## monoclinic Na2HgC2S4O2 (space group C2/m)
ML-r2SCAN shifted to the HSE06 gap results
optical birefringence at 589 nm: 0.57

## tetragonal Cs3VBr7 (space group P4/mbm)
ML-r2SCAN+U shifted to the HSE06 gap results
optical birefringence at 589 nm: 0.115

## triclinic Th4H14Br4N2Pb (space group P-1)
ML-r2SCAN shifted to the HSE06 gap + SOC results
optical birefringence at 589 nm: 0.150

## orthorhombic N12H24Au3 (space group Fdd2)
ML-r2SCAN+rVV10 shifted to the HSE06 gap results
optical birefringence at 589 nm: 0.217